Crystal & Symmetry & Method & G [GPa] \\
\hline
tetragonal KZrTlAs₂O₈ & #129 & ML-DFT (r2SCAN) & 37 \\
trigonal ZrCoAs₂ & #164 & ML-DFT (r2SCAN) & 72 \\
monoclinic La₅PS₄ & #8 & ML-DFT (r2SCAN) & 43 \\
tetragonal MgMnGaTe₄ & #91 & ML-DFT (r2SCAN) & 15 \\